Approximate values from a learned model for materials that may not exist (not calculations):

| compound | space group | theory | result |
|---|---|---|---|
| Nb4Mg8As3N9 | P21/c, #14 | ML-r2SCAN meta-GGA | shear elastic modulus 72 GPa |
| I-4 BPO4(100) on P-3m1 Pd3P2S8(0001) | - | ML-r²SCAN+rVV10 with HSE06 band edges | ΔEv (film relative to the substrate) -4.55 eV |